ML-r²SCAN gives ZrCd3Ag6Ge2S12 in Cc (remark: without LO-TO splitting) a highest Γ-point phonon frequency of 406 cm⁻¹. ML-HSE06 gives Sm3La2O8 in #8 an electron effective mass m* of 4.9 m0. ML-r²SCAN+rVV10 gives the (103) surface of YIn2SbO7 in I-42m a VBM depth below vacuum of 6.33 eV. ML-r²SCAN+rVV10 gives Pb(111) on top of Al-ended Ti3AlC2(0001) (remark: this method failed a lab check) a separation work of 1.28 J/m2. ML-r²SCAN+rVV10 with HSE06 band edges predicts that a CdTe(111)B/SiC2N4(110) heterostructure, fit 4 has a valence band offset ΔE_v (positive if lower in the substrate) of 1.60 eV. ML-r²SCAN gives Sc2TiC3 in #139 a ρ(300 K) of 21.9 micro-ohm cm. ML-r²SCAN+U and HSE06 gives Pb6Lu2Fe4O15 in #13 an electronic dielectric constant of 5.26. ML-r²SCAN gives NaAg2PS4 in Cmmm an average LTC at 300 K excluding isotope scattering, from r2SCAN Boltzmann transport calculations of 0.57 W/(m K). ML-r²SCAN+rVV10 with HSE06 band edges predicts that a Ni3Se2(01-12) contact on Ca2Ta2O7(110) (remark: this method failed a lab check) has an n-type barrier height of 1.95 eV. ML-r²SCAN+rVV10 predicts that a film of LaH2(110) on hexagonal NbN(10-10) (remark: this method failed a lab check) has an ideal work of separation (W_sep) of 1.83 J/m2. ML-RPBE predicts that the (100) surface of TcMn6Au in #12 has a DFT (RPBE) adsorption energy for N* of -1.24 eV. ML-r²SCAN gives YNbPt6 in #194 a Drude plasma frequency of 2.36 eV.